# Predictions of a model fitted to DFT for possibly hypothetical materials (not simulated directly)

With ML-r2SCAN, we obtain for trigonal Rb2PtF6 (space group P321) a largest longitudinal e of 0.05 C/m².